Surrogate-model predictions for materials that may not exist.

With ML-r²SCAN+rVV10 with HSE06 band edges, we obtain for the interface between NiAl(110) and spinel-type ZnAl2O4(001) a Φ_Bn of 2.3 eV.